Learned estimates of DFT results for real and hypothetical materials (not calculations).

We ran ML-r2SCAN on cubic V₂CoGa [F4̄3m, cubic] and found that its longitudinal sound velocity is 6.2 km s⁻¹.
We ran ML-r2SCAN on monoclinic Rh₃Cu [C2/m, monoclinic] and found that its longitudinal sound velocity is 6.0 km s⁻¹.
When cubic ZnCr₃Ga₂O₁₂ [Fd3̄m, cubic] is calculated with ML-r²SCAN+U, the longitudinal sound velocity is 7.2 km s⁻¹.
We ran ML-r2SCAN on trigonal Ho₇Mn₈Ga₄Si₄ [P3̄1m, trigonal] and found that its longitudinal sound velocity is 4.6 km s⁻¹.
When tetragonal YZrRh₂ [P4/mmm, tetragonal] is calculated with ML-r2SCAN, the longitudinal sound velocity is 4.6 km s⁻¹.
When cubic AlV₃N₄ [Pm3̄m, cubic] is calculated with ML-r2SCAN, the longitudinal sound velocity is 9.6 km s⁻¹.
We ran ML-r2SCAN on trigonal La₂Ni₃PtGa₂ [P3m1, trigonal] and found that its longitudinal sound velocity is 4.0 km s⁻¹.
We ran ML-r2SCAN on Ba3SrIn [Cmcm] and found that its longitudinal sound velocity is 2.4 km s⁻¹.
We ran ML-r2SCAN on tetragonal Pd₅CdSe [P4/mmm, tetragonal] and found that its longitudinal sound velocity is 4.4 km s⁻¹.
We ran ML-r2SCAN on KMg2AgGe [Cm] and found that its longitudinal sound velocity is 3.8 km s⁻¹.
When cubic BaGa₃Cu₂Pd₃Au₁₁ [P4̄3m, cubic] is calculated with ML-r2SCAN, the longitudinal sound velocity is 3.3 km s⁻¹.
We ran ML-r²SCAN+U on orthorhombic NaCoF₄ [Cmmm, orthorhombic] and found that its longitudinal sound velocity is 5.2 km s⁻¹.
We ran ML-r2SCAN on tetragonal Al₂CoSi₂ [P4/mbm, tetragonal] and found that its longitudinal sound velocity is 7.7 km s⁻¹.
When hexagonal CaRh₆Ga₃Zn [P6̄m2, hexagonal] is calculated with ML-r2SCAN, the longitudinal sound velocity is 5.2 km s⁻¹.
When orthorhombic Y₆Er₂GaPd₉ [Immm, orthorhombic] is calculated with ML-r2SCAN, the longitudinal sound velocity is 4.1 km s⁻¹.
We ran ML-r2SCAN on Ti6Co6As2IrPd3 [P-62m] and found that its longitudinal sound velocity is 5.7 km s⁻¹.
We ran ML-r2SCAN on rhombohedral TiW₆Re₃ [R3̄m, rhombohedral] and found that its longitudinal sound velocity is 5.3 km s⁻¹.
We ran ML-r2SCAN on trigonal MgPdCu [P3m1, trigonal] and found that its longitudinal sound velocity is 4.7 km s⁻¹.
When monoclinic Sc₂Mn₂Ga₃HgRu₈ [P2, monoclinic] is calculated with ML-r2SCAN, the longitudinal sound velocity is 5.4 km s⁻¹.
When orthorhombic PbSb₂Nb₂O₉ [Cmc2₁, orthorhombic] is calculated with ML-r2SCAN, the longitudinal sound velocity is 4.4 km s⁻¹.
We ran ML-r²SCAN+rVV10 on trigonal TiSbTe₄ [P3, trigonal] and found that its longitudinal sound velocity is 2.7 km s⁻¹.
We ran ML-r²SCAN+U on Sn2ZrGe4O12 [P4/nbm] and found that its longitudinal sound velocity is 5.5 km s⁻¹.
When orthorhombic Sr₁₁In₅Ag₆Ir₂ [Amm2, orthorhombic] is calculated with ML-r2SCAN, the longitudinal sound velocity is 3.1 km s⁻¹.
We ran ML-r2SCAN on orthorhombic Ta₂NpN₃ [Immm, orthorhombic] and found that its longitudinal sound velocity is 5.6 km s⁻¹.
We ran ML-r2SCAN on Ru4GaAl3 [Pmmm] and found that its longitudinal sound velocity is 6.6 km s⁻¹.
When Ir9Au2In [P4/mmm] is calculated with ML-r2SCAN, the longitudinal sound velocity is 4.5 km s⁻¹.
We ran ML-r2SCAN on tetragonal CoMo₂Ir [I4/mmm, tetragonal] and found that its longitudinal sound velocity is 5.9 km s⁻¹.
We ran ML-r2SCAN on triclinic Ir₂MoO₇ [P1̄, triclinic] and found that its longitudinal sound velocity is 5.8 km s⁻¹.
When orthorhombic AgScSnSe₃ [Pnma, orthorhombic] is calculated with ML-r²SCAN+rVV10, the longitudinal sound velocity is 3.4 km s⁻¹.
We ran ML-r2SCAN on orthorhombic Sr₄Te₃Se [Cmmm, orthorhombic] and found that its longitudinal sound velocity is 3.9 km s⁻¹.
When orthorhombic Zr₅CN₄ [Cmcm, orthorhombic] is calculated with ML-r2SCAN, the longitudinal sound velocity is 8.2 km s⁻¹.
We ran ML-r2SCAN on Au2RuSi3 [P4/mmm] and found that its longitudinal sound velocity is 4.7 km s⁻¹.